Surrogate-model predictions

zincblende gallium arsenide [F-43m, cubic], gallium monovacancy next to a vanadium interstitial | ML-estimated HSE06 | binding energy of the complex (energy cost of separating the pair) for neutral defects: 3.09 eV
corundum (aluminum oxide), lutetium on the aluminum site next to a cobalt interstitial (Lu_Al–Co_i) | ML-estimated HSE06 | binding energy of the complex (energy cost of separating the pair) for (Lu_Al–Co_i)[3+] from Lu_Al[0] + Co_i[3+]: 0.26 eV